Within ML-r2SCAN+rVV10 with HSE06 band edges, H in an interstitial position in CdInAsS (space group R3m) (in the growth environment that most promotes this defect) (remark: further charges may be stable) is found to have a formation energy with the Fermi level at midgap of 1.3 eV.
Within ML-r2SCAN+rVV10 with HSE06 band edges, enargite-type Cu3PSe4(010) covered by hexagonal WC(10-11) (remark: this method failed a lab check) is found to have an electron barrier height of 0.6 eV.
Within an ML model of the study of a defect (r2SCAN, against HSE06's band edges), H in an interstitial position in InSn2ON3 (space group R-3m) (remark: further charges may be stable) is found to have a formation energy of the defect with the Fermi level at mid-gap, under growth conditions that favour it of 0.0 eV.
Fe3Ru2Si3 (space group P63/mcm) was studied in ML-DFT (r2SCAN), where its bare plasma frequency ω_pl equals 2.3 eV.
The (100) surface plane of Ag2HgGeTe2Se2 (space group C2) was studied in ML-r2SCAN+rVV10, where its ionization potential equals 5.0 eV.
Within ML-r2SCAN with HSE06 band edges, an O interstitial in Th15Zr2Ti3O40 (space group P-1) (remark: further charges may be stable) is found to have a (0/+) level relative to the valence band maximum of 0.8 eV.
Within ML-r2SCAN+rVV10, Ca4SnBi2 (space group C2/m) is found to have a modulus of rigidity of 20 GPa.
TiMn6Si6 (space group P6/mmm) was studied in ML-DFT (r2SCAN), where its predicted bandgap equals 0.0 eV.
TaLu on amorphous HfO2 was studied in ML-DFT (r2SCAN) (remark: a learned potential made the glass), where its unrelaxed work of separation equals 3.7 J/m^2.
Within ML-r2SCAN+rVV10 with HSE06 band edges, a S interstitial in EuAg2SiS4 (space group I222) (in the growth environment that most promotes this defect) (remark: further charges may be stable) is found to have a formation energy with the Fermi level at midgap of 1.2 eV.
The neutral C vacancy in YTaC2 (space group P63/mmc) (carbon-rich environment) was studied in ML-DFT (r2SCAN), where its formation enthalpy equals 0.5 eV.
Within ML-HSE06 + SOC, Ge0.4375Si0.5625/Sn0.03125Si0.96875, coherently strained to (001)-oriented Si0.96875Ge0.03125 (remark: this method failed a lab check) is found to have a conduction band step from Si0.5625Ge0.4375 to Si0.96875Sn0.03125 of -0.2 eV.
Within ML-r2SCAN+rVV10, La3Cl2S (space group P-3m1) is found to have a bulk elastic modulus of 62 GPa.
Si2WGa8 (space group P4/mmm) was studied in ML-DFT (r2SCAN), where its formation energy from the elements equals 0.1 eV atom⁻¹.
Within ML-DFT (PBEsol), the (001) surface plane of TaGaN (space group P4/nmm) is found to have a surface formation energy of 1.1 J/m^2.
Within ML-DFT (r2SCAN), Ag2ZrIn (space group I4/m) is found to have a formation energy from the elements of -0.2 eV atom⁻¹.